Approximate values: calculated results with some random noise added.

For the top of the highest hop in which the guest moves for hafnium-vacancy-assisted migration of hafnium-site tungsten in monoclinic HfO2 (q = -2) (remark: The r2SCAN search in the smaller supercell gave a path whose top lies 0.2 eV above this path's highest saddle in that same cell), the approximate DFT-HSE06 value is about 3.28 eV.
Entry for PtSe2 (0001) grown on CuMnAs (100): approximate r2SCAN+rVV10 work of separation = about 0.9 J/m².
Density functional theory with approximate DFT-HSE06 puts the transition level above valence band (0/-1) for substitutional silver on the zinc site adjacent to substitutional lithium on the zinc site in zincite (ZnO) at 0.8 eV.
Approximate DFT-HSE06 | C on Si's site next to P on Si's site in β-Si3N4 (P63/m) | binding energy (positive if they attract) (between neutral defects) | about 1.75 eV
The approximate DFT-r2SCAN data give the lowest energy found relative to the nearest pair (charge 0, 4.52 Å apart) for a selenium substitutional adjacent to a zinc substitutional in diamond cubic Si as about 1.16 eV.
Entry for Ge on (001) Si with Pb substitution for either Ge or Si at the interface (1.69×10¹⁴ per cm²): approximate DFT-r2SCAN segregation energy (from the interior of Ge) = about -0.01 eV.
Within the approximate PBE0 approximation, the binding energy (positive if they attract) (Ge_Y(-3) + H_i(-1) → Ge_Y–H_i(-4)) for Ge on Y's site next to interstitial H in cubic Y2O3 (Ia-3) (remark: some electrons of Ge_Y–H_i(-4) may be the host's own; some electrons of Ge_Y(-3) may be the host's own) takes the value -0.61 eV.
With approximate r2SCAN+rVV10 with HSE06 band edges, the electron barrier from the lower sheet into the upper for MgPSe3 on BiOBr is 1.4 eV.
Applied to Br_i at the Si0.5Ge0.5/Ge(001) heterointerface (1.55×10¹⁴ per cm²) (remark: the alloy is an ordered stand-in), approximate DFT-r2SCAN gives the partition energy (inside Si0.5Ge0.5 less inside Ge) as -0.06 eV.
For sodium interstitial migration in rhombohedral YOF (q = +1), the migration barrier (within the (0 0 1) plane) expected from approximate DFT-r2SCAN is about 3.3 eV.
